Estimates for ideal, clean interfaces

crystal  functional  remark  work of separation [J/m²]
NiSi (011) (MnP structure)–Tl (0001) interface  estimated r2SCAN+rVV10  this method has passed no lab check, and failed one on pairs that react  1.4
Nb(110) on LaGaO3(010) (orthorhombic perovskite structure)  estimated r2SCAN+rVV10  this method failed a lab check: a work of adhesion's change between two substrates  3.4
film of cubic YNiBi (110) on cubic GaSb (110)  estimated r2SCAN+rVV10  -  1.8
film of monoclinic Ni3Sn4 (100) on tetragonal AgAlSe2 (110)  estimated r2SCAN+rVV10  this method failed a lab check: work of separation  1.4
Sn(100) on Nb2O5(110) (B-type pentoxide structure)  estimated r2SCAN+rVV10  this method failed a lab check: a work of adhesion's change between two substrates  0.6
Ir(001) on InTaO4(010) (wolframite structure)  estimated r2SCAN+rVV10  this method failed a lab check: a work of adhesion's change between two substrates  1.7
Ga2O3 (100) (β-gallia structure)–In (101) interface  estimated r2SCAN+rVV10  this method failed a lab check: a work of adhesion's change between two substrates  0.5
Pm-3m TiIr3(110) on P21/m ZrSe3(001)  estimated r2SCAN+rVV10  this method failed a lab check: work of separation  2.4
I41/amd Sn(100) on Cmcm TaB(001)  estimated r2SCAN+rVV10  -  2.7
film of D0a Cu3Al (100) on monoclinic ZnSiO3 (110)  estimated r2SCAN+rVV10  this method failed a lab check: work of separation  1.3
film of β-Ta2N (0001) on hexagonal GaN (10-10)  estimated r2SCAN+rVV10  this method failed a lab check: work of separation  4.1
film of half-Heusler ZrCoBi (110) on rhombohedral double perovskite Ba2BiSbO6 (10-14)  estimated r2SCAN+rVV10  -  2.1